Machine-learning estimates for materials that may not exist:

ML-r2SCAN+rVV10 run on beta-NaAlO2 finished: electron effective mass = 0.4 m_0
ML-r²SCAN run on K2FeSiN2O7 (P312) finished: electron effective mass = 8 m_0
ML-r2SCAN+U run on Sr2MnAlO5 (Ima2) finished: electron effective mass = 0.8 m_0
ML-r2SCAN+rVV10 run on NaAl2TaN4 (P-3m1) finished: electron effective mass = 0.5 m_0
ML-r2SCAN+rVV10 run on Ba3Bi2O6 (Pbam) finished: electron effective mass = 0.9 m_0
ML-r2SCAN+U run on Mn4TiTc3O12 (R3c) finished: electron effective mass = 5 m_0
ML-r²SCAN run on NdPa4Bi3O16 (P21) finished: electron effective mass = 14 m_0
ML-r²SCAN run on CsNaInPtF8 (C2/c) finished: electron effective mass = 12 m_0
ML-r2SCAN+rVV10 run on MgGa2S4 (P-42m) finished: electron effective mass = 0.28 m_0
ML-r²SCAN run on Zn3CdS4 (P-43m) finished: electron effective mass = 0.19 m_0
ML-r2SCAN+U run on Sc15VO24 (P1) finished: electron effective mass = 24 m_0
ML-r2SCAN+rVV10 run on CsKThBr6 (P-31c) finished: electron effective mass = 36 m_0